# Values estimated by a neural network for known or invented materials (not simulated directly)

Within ML-r²SCAN+rVV10, Cmcm ZrSi2(010) on P-62m CaAgP(10-10) (remark: this method failed a lab check) is found to have a work of separation of 2.3 J m⁻². Within ML-r²SCAN, Be₃Zn on amorphous HfO₂ (remark: a learned potential made the glass) is found to have a rigid work of separation of 3.0 J m⁻².